Q: What does ML-r²SCAN give for tetragonal strontium fluoroberyllate (I4_1/amd, no. 141)?
A: The bulk modulus is 71 GPa.

Task: estimate the ML model of a dielectric-dependent hybrid with spin–orbit coupling result for the junction between lead hafnate and KTa0.5Nb0.5O3, (001) orientation, at the in-plane lattice constant of LaScO3 (remark: this method failed a lab check).
Answer: hole barrier from the first layer into the second 0.7 eV

Q: What does ML-r²SCAN with HSE06 band edges give for the diamond(110)–YGa2 interface (remark: this method failed a lab check)?
A: The electron barrier is 4.1 eV.

Q: What does ML-r²SCAN+rVV10 give for Tl2Ag2ZrSe3S (P1)?
A: The formation energy is -0.7 eV/atom.

Task: estimate the ML-r²SCAN result for the monoclinic C6H4Ag2N4(110) surface (P2_1/c, no. 14).
Answer: ionization energy 5.7 eV

Task: estimate the ML-HSE06 result for the monoclinic Tl3UGe2Te6(010) surface (C2/m, no. 12) (from the bulk band edges).
Answer: ionization energy 4.8 eV

Task: estimate the ML-r²SCAN result for a largely disordered PtTi/a-Al2O3 gate stack (remark: a learned potential made the glass; this method failed a lab check).
Answer: effective work function 4.0 eV

Q: What does ML-r²SCAN give for the tetragonal Sc6Mn2Al3(215) surface (P4/mmm, no. 123)?
A: The surface energy is 1.5 J/m2.

Task: estimate the ML-r²SCAN+rVV10 result for triclinic MgSn2F6 (P-1, no. 2).
Answer: hole mass 2.3 m_e

Q: What does ML-HSEsol give for orthorhombic Ni2PN3 (Cmc2_1, no. 36) (remark: without LO-TO splitting)?
A: The highest zone-center phonon frequency is 1091 cm-1.

Q: What does ML-r²SCAN+rVV10 give for triclinic Gd4Pt3O12 (P-1, no. 2)?
A: The predicted band gap is 1.7 eV.

Task: estimate the ML-r²SCAN+rVV10 result for the rhombohedral BeInAsSe(10-11) surface (R3m, no. 160).
Answer: ionization energy 5.3 eV